Machine-learned estimates follow: all values approximate what the named method would give, and none is a calculation or measurement. Some random noise has been added.

The ML-predicted HSE06 prediction for the interstitial trapping energy (energy before capture minus energy after, neutral charge states throughout) of an extra Co atom between lattice sites trapped by the vacancy-dopant cluster Ga3V in diamond cubic elemental silicon is 2.1 eV.
The value we adopt for the ML-predicted HSE06 complex binding energy (neutral pair from neutral constituents, positive if bound) of vanadium on Ge's site next to interstitial W in diamond-cubic Ge (Fd-3m) is 2.4 eV.
We report the ML-predicted HSE06 Eb (neutral pair from neutral constituents, energy cost of separating the pair) for the Co_Si-Y_Si associate in zincblende Si0.5Ge0.5 (an ordered alloy) as 0.8 eV.
For the pairing energy for neutral pair from neutral constituents (> 0 is attractive) for an interstitial O atom neighboring a Mn dopant on a Ge site (O_i–Mn_Ge) in zincblende SiGe (ordered mixed crystal), the ML-predicted HSE06 value is 1.3 eV.
Using ML-predicted HSE06, we find that the binding energy of the complex for neutral pair from neutral constituents (energy released on pairing) for a Cᵢ-Ga_{Ge} pair in zinc-blende Si₀.₅Ge₀.₅ (ordered alloy phase) is 1.02 eV.
Entry for an interstitial Au atom attached to a single Ge4V defect in diamond cubic Si (Fd3̄m, no. 227) (remark: all defects neutral): ML-predicted HSE06 incremental interstitial binding energy = 5.1 eV.
If ML-predicted HSE06 is used for the dopant-decorated vacancy Sn3V in Ge with a single Au interstitial attached, the resulting interstitial trapping energy (energy before capture minus energy after, neutral charge states throughout) is 3.25 eV.
ML-predicted HSE06 predicts the binding energy (positive if they attract) (between neutral defects) for a Na–N defect pair (Naᵢ–N_Si) in zinc blende SiGe (F4̄3m, an ordered alloy) to be 1.15 eV.
Note on interstitial Pd bound to the N2V complex in diamond cubic elemental silicon: incremental binding energy (separate cluster and interstitial minus the combined complex, all neutral) with ML-predicted HSE06 is 2.54 eV.
ML-predicted HSE06 predicts the binding energy (positive if they attract) (between neutral defects) for the complex formed by a Hf interstitial defect and substitutional P in diamond cubic Si (Fd-3m, no. 227) to be 0.88 eV.
The neutral-interstitial binding energy for a single W interstitial added to the dopant-decorated vacancy P4V in diamond-cubic germanium (Fd-3m, No. 227), according to ML-predicted HSE06, is 3.54 eV.
The binding energy (positive if they attract) (between neutral defects) obtained with ML-predicted HSE06 for Co on Si's site next to O on Si's site in diamond cubic Si (Fd-3m) is 2.1 eV.
When Br on Ge's site next to Zr on Si's site in zinc-blende SiGe (F-43m, an ordered alloy) is treated with ML-predicted HSE06, the complex binding energy for neutral pair from neutral constituents (energy cost of separating the pair) is 2.70 eV.
With exchange and correlation described by ML-predicted HSE06, the binding energy (positive if they attract) (between neutral defects) for sodium on a lattice site paired with ruthenium on a lattice site in diamond cubic silicon (Fd-3m) is about 1.35 eV.
This section concerns a single B2V defect in germanium (Ge) with N at an interstitial site attached, whose trapping energy (energy released when the neutral cluster binds one more neutral interstitial) in ML-predicted HSE06 is about 3.89 eV.
We report the ML-predicted HSE06 binding energy (positive if they attract) (between neutral defects) for Mo on Si's site next to Mo on Si's site in diamond cubic Si (Fd-3m) as 1.7 eV.
Entry for the In3V complex in Si with an interstitial Cu atom attached: ML-predicted HSE06 incremental binding energy (separate cluster and interstitial minus the combined complex, all neutral) = 1.59 eV.
